Surrogate-model predictions

Q: What does surrogate r2SCAN+rVV10 give for MgAu(110) grown on Pt2Ge(10-11)?
A: The work of separation W_sep is 2.54 J/m2.

Q: What does surrogate r2SCAN+rVV10 give for I4/mmm TiAl3(001) on P4/mmm FePt(101)?
A: The work of separation W_sep is 4.12 J/m2.

Q: What does surrogate r2SCAN+rVV10 give for gallium(111) grown on MgPd(100)?
A: The work of separation W_sep is 3.01 J/m2.

Q: What does surrogate r2SCAN+rVV10 give for Fm-3m ErSb(100) on P63mc BeO(10-10) (remark: this method failed a lab check: work of separation)?
A: The work of separation W_sep is 0.93 J/m2.

Q: What does surrogate r2SCAN+rVV10 give for copper(111) grown on Ti3AlC(111)?
A: The work of separation W_sep is 3.73 J/m2.

Q: What does surrogate r2SCAN+rVV10 give for palladium(001) in contact with lanthanum gallate (100) (orthorhombic perovskite structure) (remark: this method failed a lab check: a work of adhesion's change between two substrates)?
A: The work of separation W_sep is 1.56 J/m2.

Task: estimate the surrogate r2SCAN+rVV10 result for P6/mmm LaZn5(0001) on Fm-3m Ag(100).
Answer: work of separation W_sep 2.31 J/m2

Task: estimate the surrogate r2SCAN+rVV10 result for indium monotelluride (111) grown on Ti6O(0001).
Answer: work of separation W_sep 2.51 J/m2

Task: estimate the surrogate r2SCAN+rVV10 result for thorium mononitride (100) grown on Na2HgO2(001) (remark: this method failed a lab check: work of separation).
Answer: work of separation W_sep 2.83 J/m2

Task: estimate the surrogate r2SCAN+rVV10 result for palladium(111) grown on PtCoO2(0001).
Answer: work of separation W_sep 5.17 J/m2

Task: estimate the surrogate r2SCAN+rVV10 result for cubic germanium telluride (100) grown on rubidium selenide (111).
Answer: work of separation W_sep 0.19 J/m2

Task: estimate the surrogate r2SCAN+rVV10 result for Pnma Nb2C(100) on I4/m CsAgO(110) (remark: this method failed a lab check: work of separation).
Answer: work of separation W_sep 2.25 J/m2

Task: estimate the surrogate r2SCAN+rVV10 result for titanium diboride (0001) grown on CoGa(111).
Answer: work of separation W_sep 5.28 J/m2

Q: What does surrogate r2SCAN+rVV10 give for beryllium(0001) in contact with yttrium monosilicide (111) (CrB structure) (remark: this method has passed no lab check, and failed one on pairs that react)?
A: The work of separation W_sep is 2.1 J/m2.

Task: estimate the surrogate r2SCAN+rVV10 result for iridium(001) in contact with dimolybdenum carbide (110) (ζ-Fe2N structure) (remark: this method has passed no lab check, and failed one on pairs that react).
Answer: work of separation W_sep 5.4 J/m2

Q: What does surrogate r2SCAN+rVV10 give for Fm-3m Al(100) on Fm-3m HoTe(100)?
A: The work of separation W_sep is 1.2 J/m2.